Q: What does ML-r2SCAN+rVV10 give for a neutral zinc vacancy in tetragonal copper magnesium zinc arsenide (Cu2MgZnAs4) in I-4m2, #119 (Zn-rich)?
A: The formation energy E_f is 1.2 eV.

Task: estimate the ML-r2SCAN result for a neutral Y vacancy in YAgSi2 in Cmcm (Y-rich).
Answer: formation energy E_f 3.7 eV